Surrogate-model predictions

{"compound": "zircon (ZrSiO4)", "system": "(Sb_Si–Sr_Si) defect complex", "method": "ML-estimated DFT-HSE06", "remark": "shallow levels aren't counted", "E(2+/+) - E_VBM [eV]": 0.72}
{"compound": "MgO (magnesium monoxide)", "space_group": "Fm-3m", "system": "(Y_Mg–Be_i) defect complex", "method": "estimated DFT-HSE06", "remark": "shallow levels aren't counted", "E(3+/+) - E_VBM [eV]": 4.65}
{"compound": "monoclinic gallium sesquioxide", "system": "(C_O–Ge_Ga) defect complex", "method": "surrogate DFT-HSE06", "remark": "shallow levels aren't counted", "E(0/−) - E_VBM [eV]": 3.26}
{"compound": "monoclinic hafnium(IV) oxide", "space_group": "P21/c", "system": "(Nb_Hf–Ti_Hf) defect complex", "method": "ML-estimated DFT-HSE06", "remark": "shallow levels aren't counted", "E(0/−) - E_VBM [eV]": 4}
{"compound": "bixbyite diindium trioxide", "system": "(C_O–Sc_In) defect complex", "method": "ML-DFT-HSE06", "remark": "shallow levels aren't counted", "E(4+/2+) - E_VBM [eV]": 2.21}
{"compound": "InGaZnO4 (indium gallium zinc oxide)", "space_group": "P2/m", "system": "(As_O–v_O) defect complex, modeled as an ordered alloy", "method": "surrogate DFT-HSE06", "remark": "shallow levels aren't counted", "E(3+/2+) - E_VBM [eV]": 1.28}
{"compound": "zincblende boron nitride", "system": "(Ga_B–O_N) defect complex", "method": "ML-DFT-HSE06", "remark": "shallow levels aren't counted", "E(+/0) - E_VBM [eV]": 4.15}
{"compound": "HfSiO4 (hafnium(IV) silicate)", "space_group": "I41/amd", "system": "(In_Hf–Si_Hf) defect complex", "method": "ML-predicted DFT-HSE06", "remark": "shallow levels aren't counted", "E(−/2−) - E_VBM [eV]": 5.46}
{"compound": "cubic calcium difluoride", "system": "(Al_Ca–Ge_Ca) defect complex", "method": "ML-predicted DFT-HSE06", "remark": "shallow levels aren't counted", "E(3+/+) - E_VBM [eV]": 4.48}
{"compound": "A-lanthanum sesquioxide", "system": "(C_O–C_O) defect complex", "method": "ML-estimated DFT-HSE06", "remark": "shallow levels aren't counted", "E(2+/0) - E_VBM [eV]": 3.38}
{"compound": "cubic scandium sesquioxide", "space_group": "Ia-3", "system": "(N_O–Zn_Sc) defect complex", "method": "ML-predicted DFT-HSE06", "remark": "shallow levels aren't counted", "E(+/0) - E_VBM [eV]": 2.38}
{"compound": "diamond (carbon)", "system": "(Mg_C–Se_C) defect complex", "method": "surrogate DFT-HSE06", "remark": "shallow levels aren't counted", "E(2+/+) - E_VBM [eV]": 0.68}